# Values estimated by a neural network for materials that may not exist (not simulated directly)

tetragonal ZnAl₄N₄Te (I-4, No. 82) was studied in ML-DFT (r2SCAN), where its electronic contribution to the dielectric constant from r2SCAN equals 5.5.
Within ML-DFT (r2SCAN), amorphous SiO2/HfO2 with an oxide layer of 75% Na and 25% Dy (remark: a learned potential made the glass; this method failed a lab check; the HfO2 is largely crystalline) is found to have a ΔVT of -1.35 V.
a (10-12)-oriented hexagonal LaRh₃Ga₂ surface (P6/mmm, No. 191) was studied in ML-DFT (PBEsol), where its specific surface energy equals 1.6 J m⁻².
Within ML-r²SCAN with HSE06 band edges, the VIr₃/α-Ga₂O₃(0001) contact (remark: this method failed a lab check) is found to have a ΦBn of 0.9 eV.
Ni hopping between interstitial positions in orthorhombic Ni₂SbSe₂ (Imma, No. 74) (path: the easiest) was studied in ML-r²SCAN+rVV10 on a learned potential's paths, where its migration energy equals 0.7 eV.
Within ML-DFT (r2SCAN), monoclinic Li₃La₂V₃O₁₂ (C2/c, No. 15) is found to have a modulus of elasticity in shear of 33 GPa.
the Ba₀.₅Ca₀.₅SnO₃/Sr₀.₅Pb₀.₅HfO₃ heterojunction, strained to Ba₀.₅Sr₀.₅HfO₃ (001) was studied in an ML model of a dielectric-dependent hybrid + spin-orbit coupling (remark: this method failed a lab check), where its CBO (Sr₀.₅Pb₀.₅HfO₃ − Ba₀.₅Ca₀.₅SnO₃) equals 2.0 eV.
Within ML-hybrid DFT (HSE06), H9C3N2O3 (P2/c) is found to have a predicted band gap of 5.4 eV.
Within ML-r²SCAN+rVV10, amorphous W67In21Ni12 oxide (remark: a learned potential made the glass) is found to have a Young's modulus E of 45 GPa.
orthorhombic LaTi (Pmmn, No. 59) was studied in ML-DFT (r2SCAN), where its plasma frequency equals 2.8 eV.
a (112)-oriented tetragonal AgGa₅Sn surface (P4/mmm, No. 123) was studied in ML-DFT (r2SCAN), where its WF equals 4.2 eV.
Within ML-r²SCAN+rVV10, the (010) facet of švenekite (calcium dihydrogen arsenate) is found to have a VBM depth below vacuum of 7.8 eV.